A fitted model's guesses (not simulated directly).

When Fe2Ti4O9 [Cc] is calculated with ML-r2SCAN+U, the energy separation to the next valence band of the same spin is 0.01 eV.
We ran ML-r2SCAN+rVV10 on LiIn2GaSb2Se2 [P-4m2] and found that its volume is 29 Å³/atom.